# Output of a DFT surrogate (not simulated directly)

With ML-r2SCAN meta-GGA, we obtain for Rh4ScY (F-43m, #216) a solar absorptivity of the opaque material of 31.2 %.
Calculations on AlIn5Sn (P4/mmm, #123) with ML-r2SCAN meta-GGA yield a solar absorptivity of the opaque material of 11.8 %.
With ML-r2SCAN meta-GGA, we obtain for Tm2Zn3Se2 (C2/m) a solar absorptivity of the opaque material of 49.3 %.
Calculations on Hf3Sc4Zr2 (R3m, #160) with ML-r2SCAN meta-GGA yield a solar absorptivity of the opaque material of 41.9 %.
With ML-r2SCAN meta-GGA, we obtain for CuGa2Rh (P2_1/m, #11) a solar absorptivity of the opaque material of 42.5 %.
With ML-r2SCAN meta-GGA, we obtain for Al3Ir4Mo4 (Cmcm, #63) a solar absorptivity of the opaque material of 41.1 %.
With ML-r2SCAN meta-GGA, we obtain for BeGaNb11Si3 (Pbca, #61) a solar absorptivity of the opaque material of 39.4 %.
Calculations on CuRh6Te2 (C2/m, #12) with ML-r2SCAN meta-GGA yield a solar absorptivity of the opaque material of 34.2 %.
With ML-r2SCAN meta-GGA, we obtain for MnRu4Al3 (P4/mmm) a solar absorptivity of the opaque material of 40.5 %.
Calculations on AgGaY2 (Fm-3m, #225) with ML-r2SCAN meta-GGA yield a solar absorptivity of the opaque material of 47.3 %.
With ML-r2SCAN meta-GGA, we obtain for NiPd2Pt5 (I4/mmm, #139) a solar absorptivity of the opaque material of 22.4 %.
Calculations on PtSi2Sr (R-3m, #166) with ML-r2SCAN meta-GGA yield a solar absorptivity of the opaque material of 51.8 %.